Properties predicted by machine learning for materials that may not exist (not calculations)

With ML-r2SCAN+rVV10, we obtain for triclinic C₄H₁₄B₅NO₁₁ (P1̄) an average electron effective mass of 0.96 m_e.
Calculations on tetragonal Na₂ZnSiSe₄ (I4̄2m) with ML-DFT-HSE06 yield an estimated electronic band gap of 2.80 eV.
With ML-r2SCAN, from the Fermi surface, we obtain for PdAs2 (Fm-3m) a directionally averaged Drude plasma energy of 5.47 eV.
Calculations on crystalline MoZrC₂ on top of amorphous alumina, with 2 O/nm² at the interface with ML-DFT-r2SCAN (remark: a learned potential made the glass; this method failed a lab check) yield an effective gate work function φm,eff of 3.82 eV.